Surrogate-model predictions for real and hypothetical materials:

| crystal | functional | remark | rigid work of separation [J m⁻²] |
|---|---|---|---|
| BiTl–amorphous Al₂O₃ interface | ML-r2SCAN meta-GGA | a learned potential made the glass | 0.2 |
| Ta₃Mn–amorphous Al₂O₃ interface, interfacial oxygen 2 nm⁻² | ML-r2SCAN meta-GGA | a learned potential made the glass | 2.6 |
| Bi₃Sb–amorphous SiO₂ interface | ML-r2SCAN meta-GGA | a learned potential made the glass | 0.1 |
| crystalline W₃Ru–amorphous Al₂O₃ interface, interfacial oxygen 2 nm⁻² | ML-r2SCAN meta-GGA | a learned potential made the glass | 2.3 |
| crystalline Hf3W on amorphous ZrO2 with 4.5 O/nm² between them | ML-r2SCAN meta-GGA | a learned potential made the glass | 3.9 |
| PbTa on amorphous Al2O3 | ML-r2SCAN meta-GGA | a learned potential made the glass | 0.3 |
| crystalline RhTa–amorphous HfO₂ interface | ML-r2SCAN meta-GGA | a learned potential made the glass | 3.4 |
| crystalline N3PtC4 on amorphous HfSiO4 with 4.5 O/nm² between them | ML-r2SCAN meta-GGA | a learned potential made the glass | 2.0 |
| crystalline Zr on amorphous ZrO2 | ML-r2SCAN meta-GGA | a learned potential made the glass | 4.4 |
| BaZr–amorphous SiO₂ interface | ML-r2SCAN meta-GGA | a learned potential made the glass | 2.6 |
| crystalline Nb₃Hf–amorphous Al₂O₃ interface, interfacial oxygen 4.5 nm⁻² | ML-r2SCAN meta-GGA | a learned potential made the glass | 2.3 |
| Mo₃Tl–amorphous Al₂O₃ interface | ML-r2SCAN meta-GGA | a learned potential made the glass | 0.7 |
| AlRe on amorphous HfO2 | ML-r2SCAN meta-GGA | a learned potential made the glass | 2.4 |
| Pb3Bi on amorphous Al2O3 | ML-r2SCAN meta-GGA | a learned potential made the glass | 0.2 |
| HfV–amorphous SiO₂ interface | ML-r2SCAN meta-GGA | a learned potential made the glass | 3.0 |
| Zr3Ir on amorphous ZrO2 with 2 O/nm² between them | ML-r2SCAN meta-GGA | a learned potential made the glass | 4.2 |